Predictions of a model fitted to DFT for possibly hypothetical materials:

Compound & Symmetry & System & Theory & Surface energy [J/m2] \\
\hline
Mn3Cr2GaMo6 & P-6 & (10-12) surface & ML-r2SCAN & 2.57 \\
RbCdAsO4 (001) & #11 & - & ML-r2SCAN & 0.24 \\
ZrSn2O4 (100) & #135 & - & ML-r2SCAN & 0.31 \\
Sr2Pd3PtBi4 (001) & #47 & - & ML-r2SCAN & 0.60 \\